Task: estimate the ML-r2SCAN+rVV10 with HSE06 band edges result for a Fe4N(110)/cubic GaN(110) Schottky contact (remark: this method failed a lab check).
Answer: φ_Bn 1.00 eV

Q: What does ML-r2SCAN+rVV10 with HSE06 band edges give for a Nb(110)/SrCuAs(0001) Schottky contact (remark: this method failed a lab check)?
A: The φ_Bn is 0.80 eV.

Task: estimate the ML-r2SCAN+rVV10 with HSE06 band edges result for a PtCoO2(01-12)/KSmS2(10-14) Schottky contact, coincidence cell 2 (remark: this method failed a lab check; 4f levels left out).
Answer: φ_Bn 1.46 eV

Task: estimate the ML-r2SCAN+rVV10 with HSE06 band edges result for an Al(100)/PbZrO3(100) Schottky contact (remark: this method failed a lab check).
Answer: φ_Bn 1.72 eV

Q: What does ML-r2SCAN+rVV10 with HSE06 band edges give for P63/mmc Ti3Al(0001) on P31c Si3N4(10-10) (remark: this method failed a lab check)?
A: The φ_Bn is 3.49 eV.

Q: What does ML-r2SCAN+rVV10 with HSE06 band edges give for I41md TaAs(101) on Cm B4C(010) (remark: this method failed a lab check)?
A: The φ_Bn is 2.12 eV.

Q: What does ML-r2SCAN+rVV10 with HSE06 band edges give for a TaAs(103)/AgCoO2(10-10) Schottky contact (remark: this method failed a lab check)?
A: The φ_Bn is 1.07 eV.

Q: What does ML-r2SCAN+rVV10 with HSE06 band edges give for an Au(100)/Ta3I7(001) Schottky contact (remark: this method failed a lab check)?
A: The φ_Bn is 0.45 eV.

Q: What does ML-r2SCAN+rVV10 with HSE06 band edges give for a Sc2C(01-11)/YScS3(100) [Pnma] Schottky contact (remark: this method failed a lab check)?
A: The φ_Bn is 0.31 eV.

Task: estimate the ML-r2SCAN+rVV10 with HSE06 band edges result for P21/m MoTe2(001) on Cmcm TlI(010) (remark: this method failed a lab check).
Answer: φ_Bn 1.68 eV

Q: What does ML-r2SCAN+rVV10 with HSE06 band edges give for P6/mmm HfB2(0001) on I-42d CuBS2(101) (remark: this method failed a lab check)?
A: The φ_Bn is 1.39 eV.

Q: What does ML-r2SCAN+rVV10 with HSE06 band edges give for a PtSi(101)/BaSe3(100) Schottky contact, coincidence cell 3 (remark: this method failed a lab check)?
A: The φ_Bn is 0.96 eV.

Q: What does ML-r2SCAN+rVV10 with HSE06 band edges give for an Al(111)/InGaP2(001) [zincblende (100)] Schottky contact (remark: this method failed a lab check)?
A: The φ_Bn is 1.04 eV.

Task: estimate the ML-r2SCAN+rVV10 with HSE06 band edges result for a Ru(10-10)/Ba3P4(100) Schottky contact (remark: this method failed a lab check).
Answer: φ_Bn 0.48 eV

Q: What does ML-r2SCAN+rVV10 with HSE06 band edges give for a ScAl3(100)/NaAlF4(010) Schottky contact (remark: this method failed a lab check)?
A: The φ_Bn is 2.03 eV.

Q: What does ML-r2SCAN+rVV10 with HSE06 band edges give for a Pd3Sn(100)/CaF2(111) Schottky contact (remark: this method failed a lab check)?
A: The φ_Bn is 3.97 eV.

Task: estimate the ML-r2SCAN+rVV10 with HSE06 band edges result for a Zr2InN(0001)/ZnAl2O4(100) Schottky contact (remark: this method failed a lab check).
Answer: φ_Bn 1.89 eV

Q: What does ML-r2SCAN+rVV10 with HSE06 band edges give for a Nb(110)/SrBi2O4(100) Schottky contact, coincidence cell 2 (remark: this method failed a lab check)?
A: The φ_Bn is 0.32 eV.

Task: estimate the ML-r2SCAN+rVV10 with HSE06 band edges result for a Pt2Si(100)/Cu2S(101) Schottky contact (remark: this method failed a lab check).
Answer: φ_Bn 0.76 eV

Task: estimate the ML-r2SCAN+rVV10 with HSE06 band edges result for a ZrSi2(021)/CdAs2(110) Schottky contact (remark: this method failed a lab check).
Answer: φ_Bn 0.17 eV

Q: What does ML-r2SCAN+rVV10 with HSE06 band edges give for Fm-3m Ir(111) on I-42m Cu2ZnSiTe4(001) (remark: this method failed a lab check)?
A: The φ_Bn is 0.51 eV.

Task: estimate the ML-r2SCAN+rVV10 with HSE06 band edges result for a Ti2AlC(0001)/hexagonal MoS2(0001) Schottky contact (remark: this method failed a lab check).
Answer: φ_Bn 0.65 eV

Q: What does ML-r2SCAN+rVV10 with HSE06 band edges give for a Pa(110)/LaOS(111) Schottky contact (remark: this method failed a lab check)?
A: The φ_Bn is 1.09 eV.

Q: What does ML-r2SCAN+rVV10 with HSE06 band edges give for a V2AlC(0001)/AlInAs2(001) [zincblende (100)] Schottky contact (remark: this method failed a lab check)?
A: The φ_Bn is 0.61 eV.